amorphous Y0.64Sc0.26Ti0.1O1.55 was studied in ML-r2SCAN+rVV10 (remark: a learned potential made the glass), where its ΔE_form equals -3.77 eV per atom.
Within ML-HSE06, Hg5SSe4 (P3m1) is found to have a predicted E_gap of 0.00 eV.